Learned estimates of DFT results

At the ML-GGA-PBEsol level, CsTlPb [Cm] shows an E_f of -0.20 eV per atom.
At the ML-r2SCAN+rVV10 level, hafnium diantimonide (HfSb2) [P-3m1] shows an E_f of -0.35 eV per atom.
According to ML-r2SCAN meta-GGA, Sc3Ti6Zn30Ni13 [R-3m] has an E_f of -0.29 eV per atom.
At the ML-r2SCAN meta-GGA level, CaLaTi2O6 [Pmn2_1] shows an E_f of -3.51 eV per atom.
At the ML-r2SCAN+rVV10 level, K2C2O4 [P21/c] shows an E_f of -1.68 eV per atom.
According to ML-r2SCAN meta-GGA, CrCoIr2 [Cmcm] has an E_f of -0.12 eV per atom.
According to ML-r2SCAN meta-GGA, Hf4Si2N7 [P-3m1] has an E_f of -1.56 eV per atom.
At the ML-r2SCAN+U level, Ti5Sn5O14 [P1] shows an E_f of -2.45 eV per atom.
At the ML-r2SCAN meta-GGA level, Ag5Hf4 [C2/m] shows an E_f of -0.01 eV per atom.
At the ML-r2SCAN meta-GGA level, TiGa2Ge2P3Ru6 [I4mm] shows an E_f of -0.52 eV per atom.
At the ML-r2SCAN meta-GGA level, Pd5Si2N6 [C2/m] shows an E_f of -0.17 eV per atom.
According to ML-r2SCAN+rVV10, Na2SnSCl2 [Imm2] has an E_f of -1.49 eV per atom.